# Approximate values from a learned model for materials that may not exist (not simulated directly)

Task: estimate the ML-r²SCAN result for CuInTiTe3 (Cmcm).
Answer: bulk modulus 34.1 GPa